Neural-network predictions for real and hypothetical materials (not calculations):

At the ML-r2SCAN shifted to the HSE06 gap level, Na16Hg3Te8 [R-3m] shows a refractive index at 589 nm (across c) of 2.83.

According to ML-r2SCAN+U shifted to the HSE06 gap, Mg30AlVSe32 [P4/mmm] has a refractive index at 589 nm (across c) of 2.46.

According to ML-r2SCAN+rVV10 shifted to the HSE06 gap, Ca3Ge2O9H4 [#157] has a refractive index at 589 nm (across c) of 1.68.

At the ML-r2SCAN+rVV10 shifted to the HSE06 gap level, Ga2SiS [#122] shows a refractive index at 589 nm (across c) of 3.58.

At the ML-r2SCAN shifted to the HSE06 gap level, Cd2Mg4Na3I3O18 [#148] shows a refractive index at 589 nm (across c) of 1.83.

At the ML-r2SCAN shifted to the HSE06 gap level, DyBi2O4Br [P4/mmm] shows a refractive index at 589 nm (across c) of 2.40.

At the ML-r2SCAN shifted to the HSE06 gap level, ScBa2BiO6 [#146] shows a refractive index at 589 nm (across c) of 2.13.

According to ML-r2SCAN shifted to the HSE06 gap + SOC, Rb2SrMgCl6 [R3m] has a refractive index at 589 nm (across c) of 1.64.

According to ML-r2SCAN shifted to the HSE06 gap, RbPaF6 [R-3] has a refractive index at 589 nm (across c) of 1.50.

According to ML-r2SCAN shifted to the HSE06 gap, Be2Sm2SiO7 [#113] has a refractive index at 589 nm (across c) of 1.84.

At the ML-r2SCAN+U shifted to the HSE06 gap level, Ra2ZrWO6 [I4/mmm] shows a refractive index at 589 nm (across c) of 2.40.

According to ML-r2SCAN+rVV10 shifted to the HSE06 gap, PbTl4Se3 [#140] has a refractive index at 589 nm (across c) of 5.21.

At the ML-r2SCAN shifted to the HSE06 gap + SOC level, InBiSeO6 [#163] shows a refractive index at 589 nm (across c) of 2.38.

According to ML-r2SCAN+rVV10 shifted to the HSE06 gap, Ga2HgGeAs4 [#121] has a refractive index at 589 nm (across c) of 4.35.

According to ML-r2SCAN+U shifted to the HSE06 gap, Pb5Ho8Ca4O21 [I4/m] has a refractive index at 589 nm (across c) of 2.22.

According to ML-r2SCAN shifted to the HSE06 gap, MoNb2Be4O12 [#160] has a refractive index at 589 nm (across c) of 2.18.